Machine-learning estimates, not calculations

Calculations on a nearest-neighbor pair of a Li_i interstitial and substitutional Mg on the Hf sublattice in ferroelectric orthorhombic HfO2 with ML-predicted HSE06 (remark: shallow levels aren't counted) yield a thermodynamic charge transition level (-1/-3) from the valence band of 5.96 eV.

With ML-predicted HSE06, we obtain for a vacancy of Si next to interstitial Cr in silicon a binding energy of the pair in charge state +1 of 2 eV.

With ML-predicted HSE06, we obtain for a substitutional Br impurity at the Si site adjacent to a substitutional vanadium impurity at the Si site in 4H-SiC a complex binding energy (Br_Si^•• + vanadium_Si^• → (Br_Si-vanadium_Si)^•••, energy released on pairing) of -0.09 eV.